Machine-learning estimates, not calculations

ML-r2SCAN+rVV10 predicts that Cmcm VB(001) on R-3m Ba3Nb2O8(01-12) (remark: this method failed a lab check: work of separation) has an ideal work of separation (W_sep) of 1.31 J/m².
ML-r2SCAN+rVV10 gives Sn(110) (I4_1/amd) on Ra(110) (Im-3m) an ideal work of separation (W_sep) of 1.57 J/m².
ML-r2SCAN+rVV10 gives Ir(001) on rutile-type OsO2(110) (remark: this method has passed no lab check, and failed one on pairs that react) a separation work of 2.74 J/m².
ML-r2SCAN+rVV10 gives P63/mmc WB2(0001) on P63mc CdS(10-10) (remark: this method failed a lab check: work of separation) an ideal work of separation (W_sep) of 2.47 J/m².
ML-r2SCAN+rVV10 gives Pm-3m AuZn(100) on Immm Rb2PtS2(001) (remark: this method failed a lab check: work of separation) an ideal work of separation (W_sep) of 0.66 J/m².
ML-r2SCAN+rVV10 predicts that Au(111) on B-ended ZrB2(0001) (aluminium diboride structure) (remark: this method has passed no lab check, and failed one on pairs that react) has a separation work of 2.75 J/m².
ML-r2SCAN+rVV10 gives Hf(0001) on Sn-ended Zr2SnC(0001) (211 MAX structure) (remark: this method has passed no lab check, and failed one on pairs that react) a separation work of 3.54 J/m².
ML-r2SCAN+rVV10 gives PtCoO2(01-12) (R-3m) on HfTe3(001) (P2_1/m) an ideal work of separation (W_sep) of 0.89 J/m².
ML-r2SCAN+rVV10 gives Pt3Ge(211) (I4/mcm) on ScSb(100) (Fm-3m) an ideal work of separation (W_sep) of 2.24 J/m².
ML-r2SCAN+rVV10 predicts that Co2AlSi2(0001) (P-3m1) on KH(100) (Fm-3m) (remark: this method failed a lab check: work of separation) has an ideal work of separation (W_sep) of 0.53 J/m².
ML-r2SCAN+rVV10 predicts that Nb3Al2C(110) (P4_132) on ZnWO4(010) (P2/c) (remark: this method failed a lab check: work of separation) has an ideal work of separation (W_sep) of 1.75 J/m².
ML-r2SCAN+rVV10 gives MgSe2(100) (Pa-3) on BaO(100) (Fm-3m) an ideal work of separation (W_sep) of 0.45 J/m².
ML-r2SCAN+rVV10 gives Nb5Se4(100) (I4/m) on Pd2B(110) (Pnnm) an ideal work of separation (W_sep) of 0.88 J/m².
ML-r2SCAN+rVV10 predicts that ScPt(110) (Pm-3m) on CaZn2P2(10-11) (P-3m1) (remark: this method failed a lab check: work of separation) has an ideal work of separation (W_sep) of 1.41 J/m².
ML-r2SCAN+rVV10 predicts that YMg(100) (Pm-3m) on C(100) (Fd-3m) (remark: this method failed a lab check: work of separation) has an ideal work of separation (W_sep) of 5.42 J/m².
ML-r2SCAN+rVV10 predicts that MoGe2(101) (Pnma) on TiO2(101) (I4_1/amd) (remark: this method failed a lab check: work of separation) has an ideal work of separation (W_sep) of 0.93 J/m².
ML-r2SCAN+rVV10 gives Ir(111) on molybdenum disilicide-type WSi2(001) (remark: this method has passed no lab check, and failed one on pairs that react) a separation work of 4.69 J/m².
ML-r2SCAN+rVV10 gives Fm-3m LaTe(100) on I4/mcm Mo2B(101) an ideal work of separation (W_sep) of 2.34 J/m².
ML-r2SCAN+rVV10 predicts that Pt2B(10-10) (P6_3/mmc) on LaB6(111) (Pm-3m) has an ideal work of separation (W_sep) of 2.53 J/m².
ML-r2SCAN+rVV10 predicts that MoP(10-11) (P-6m2) on TbAs(100) (Fm-3m) has an ideal work of separation (W_sep) of 2.16 J/m².
ML-r2SCAN+rVV10 predicts that YSi2(10-10) (P6/mmm) on Ti(0001) (P6_3/mmc) has an ideal work of separation (W_sep) of 3.84 J/m².
ML-r2SCAN+rVV10 predicts that Bi(01-15) (R-3m) on Hf3AlN(021) (Cmcm) has an ideal work of separation (W_sep) of 1.93 J/m².
ML-r2SCAN+rVV10 predicts that InGaO3(0001) (P6_3/mmc) on Ba5Nb4O15(0001) (P-3m1) has an ideal work of separation (W_sep) of 0.58 J/m².
ML-r2SCAN+rVV10 predicts that NbIr(101) (P4/mmm) on Ca3SnO(110) (Pm-3m) (remark: this method failed a lab check: work of separation) has an ideal work of separation (W_sep) of 1.53 J/m².
ML-r2SCAN+rVV10 gives TaS2(0001) (P6_3/mmc) on Ta2Si(101) (I4/mcm) an ideal work of separation (W_sep) of 1.93 J/m².
ML-r2SCAN+rVV10 predicts that HfSi(110) (Pnma) on Cu3TaSe4(100) (P-43m) (remark: this method failed a lab check: work of separation) has an ideal work of separation (W_sep) of 1.26 J/m².
ML-r2SCAN+rVV10 predicts that ScB2(10-11) (P6/mmm) on NiSb2(010) (Pnnm) has an ideal work of separation (W_sep) of 1.55 J/m².
ML-r2SCAN+rVV10 gives P63/mmc GaSe(0001) on I41/amd SrCu2O2(100) an ideal work of separation (W_sep) of 0.51 J/m².
ML-r2SCAN+rVV10 gives ZrO2(110) (Fm-3m) on LiTa3O8(110) (C2/c) an ideal work of separation (W_sep) of 2.03 J/m².
ML-r2SCAN+rVV10 gives Pd4S(100) (P-42_1c) on Nb(110) (Im-3m) an ideal work of separation (W_sep) of 4.49 J/m².
ML-r2SCAN+rVV10 predicts that Nb3Sn(110) (Pm-3n) on W(110) (Pm-3n) has an ideal work of separation (W_sep) of 6.22 J/m².
ML-r2SCAN+rVV10 predicts that VTc(111) (Pm-3m) on LaNi2(100) (Fd-3m) has an ideal work of separation (W_sep) of 3.72 J/m².